Surrogate-model predictions:

Ti12Fe3PtCN3 [P-42m]; ML-r2SCAN; interband ε2 (0.75 eV) 44
P4/mmm TiAl(110) on I-42m V3S(110); ML-r²SCAN+rVV10; shortest distance across 2.4 Å